Surrogate-model predictions

estimated HSE06 gives Sc on Hf's site next to Ta on Hf's site in monoclinic HfO2 a binding energy of the complex formed via Sc_Hf(-1) + Ta_Hf(-1) → Sc_Hf–Ta_Hf(-2) of -0.15 eV. estimated HSE06 gives a complex of yttrium replacing a silicon atom and an extra, interstitial carbon atom in 4H-SiC (remark: shallow levels aren't counted) a transition level above valence band (+3/+1) of 0.16 eV.